Estimates, from a fitted model

For each compound: ML-estimated Young's modulus [gigapascals]; ML-estimated highest zone-centre phonon frequency [cm⁻¹]; ML-estimated hardness [gigapascals]; ML-estimated shear modulus [GPa]
Ta0.33Mn0.3283Al0.0067Cu0.335, 220 328 8.1 83
Ta0.87V0.13Nb, 130 246 2.18 49.0
Zr2Si3Mo3O2, 300 515 11.2 122
Gd0.9Ce0.1 (P63/mmc), 53 126 0.74 21.4
CaAg3Tm4O12, 160 644 9.5 65
Hf0.2Nb0.8B2, 540 829 24.1 224
ScSb2Ir2W, 170 258 6.9 65
Co0.84Yb1.16Ge2O7, 150 893 9.4 55